Au in Cu at 500 K; ML-DFT-r2SCAN; Gibbs free energy of grain boundary segregation -0.33 eV
In0.125Ga0.875N/In0.125Al0.875N on In0.25Al0.125Ga0.625N(10−10); ML-HSE06 + spin-orbit coupling (remark: this method failed a lab check); conduction band lineup (second layer measured from the first layer) 0.82 eV
ML ZrSe2 supported on PtTe; ML-r²SCAN+rVV10; unrelaxed work of separation W_sep 0.30 J/m²
bismuth (Bi) (R-3m, rhombohedral), single titanium impurity atom; ML-r²SCAN+rVV10; solution energy relative to the elemental solute 1.36 eV
MnS6Br2 (C2/m); ML-DFT-HSE06; electronic part of the relative permittivity (εel) 5.35
CaLaNi2Sb2 (P63/mmc, hexagonal); ML-DFT-r2SCAN; heat of formation -0.87 eV/atom
TiSi2(010) (Cmcm) deposited on Ag2GeS3(100); ML-r²SCAN+rVV10 with HSE06 band edges (remark: this method failed a lab check); electron Schottky barrier 0.43 eV
Ni2Ge/3C-SiC(001); ML-r²SCAN with HSE06 band edges (remark: this method failed a lab check); electron Schottky barrier 0.68 eV
GaAs0.6875P0.3125/In0.5Al0.5As0.875Sb0.125 on GaAs(001); ML-HSE06 + spin-orbit coupling (remark: this method failed a lab check); conduction band lineup (second layer measured from the first layer) -0.12 eV
Cs2Zr7CI18 (P-1, triclinic); ML-r²SCAN+rVV10; hole effective mass 5.6 m0
crystalline Re electrode on amorphous HfSiO4; ML-DFT-r2SCAN (remark: a learned potential made the glass; this method failed a lab check); Φm,eff 4.65 eV
OsPtAg (R-3m, rhombohedral); ML-r²SCAN, from the Fermi surface; ⟨ħω_p⟩ 6.19 eV